BaGeZn (Immm, no. 71) by ML-r²SCAN -> reflectance at a wavelength of 650 nm 42 %
Nd₂Zr₂O₅S₂ (I4/mmm, no. 139), at T = 300 K by ML-r²SCAN -> median heat-carrier speed 3.0 km s⁻¹